These calculated values have been blurred a little, so none is exact.

What does approximate HSE give for the E_m in the (0 0 1) plane of B_i migration in wurtzite ZnO (charge state +3)? 1.73 eV.
Property: E(Ga site, 5th atomic layer of GaN) − E(main interface site); system: Sn in place of Al or Ga at the interface of Al0.25Ga0.75N on GaN(0001) (2.85×10¹⁴ per cm²); approximate r²SCAN value: about 0.0 eV.
The approximate r2SCAN+rVV10 with HSE06 band edges functional places the conduction band step from MoSe2 to WSTe for a bilayer with WSTe on top of MoSe2 at 0.92 eV.
The binding energy E_b for neutral pair from neutral constituents (positive means attraction) that approximate HSE assigns to Sn on In's site next to interstitial H in CuAu-I ordered InGaAs2 (P-4m2, an ordered alloy) is 0.25 eV.
For the hole barrier height of the interface between V2AlC and c-BN (001) (remark: this method failed its lab check), approximate r2SCAN with HSE06 band edges yields about 3.24 eV.
The approximate HSE prediction for the E_m in the (0 0 1) plane of N migration by the vacancy mechanism in BeO (P63mc, wurtzite, on O's site, paired with a vacancy of O, charge +1) is 2.5 eV.
If approximate HSE is used for interstitial Br at the Si/Si0.75Ge0.25(001) interface (at a coverage of 1.66 × 10¹⁴ atoms cm⁻²) (remark: the alloy is an ordered stand-in), the resulting segregation energy E_seg from the Si0.75Ge0.25 interior is 0.06 eV.
Note that the approximate PBE0 binding energy E_b for (Hf_Ga-N_O)^+1 from Hf_Ga^+1 + N_O^0 (positive means attraction) for Hf substituting for Ga next to N substituting for O (Hf_Ga–N_O) in beta-Ga2O3 (C2/m) is -0.34 eV.
The approximate r2SCAN (VASP, relaxed, k points: 4) ΔE_seg (bulk reference) for a substitutional sulfur impurity at the a-Ti0.33(Si,Ge)0.67-on-Si0.5Ge0.5 contact (sample 4, atomic plane 3, Si site 1, first shell of 3 Ge and 1 Si) is about -1.14 eV.
The predicted metastable E_CBM - E(-3/-4) for the N self-interstitial next to the N self-interstitial (N_i–N_i) in wurtzite AlN (remark: the host may rearrange around N_i–N_i(-4); N_i–N_i(-4) may not be converged), using approximate HSE, is about 1.2 eV.
Method: approximate HSE; property: binding energy E_b for neutral pair from neutral constituents (positive means attraction); structure: La substituting for Sr next to Sc substituting for Ti (La_Sr–Sc_Ti) in antiferrodistortive SrTiO3 (remark: sensitive to the host's soft mode; the perfect host can distort, which the reference lacks); value: about 2.98 eV.
